Within ML-r2SCAN, Ag$_{2}$PbGeS$_{4}$ (Ama2, no. 40) is found to have a r2SCAN high-frequency relative permittivity of 7.72.
Ag$_{2}$Ga$_{2}$GeS$_{6}$ (Cc, no. 9) was studied in ML-r2SCAN, where its ion-clamped dielectric constant equals 5.90.